Compound, Symmetry, Theory, Electron band mass [m₀]
CaZnBa3Si5O15, P-1, ML-r2SCAN+U, 0.47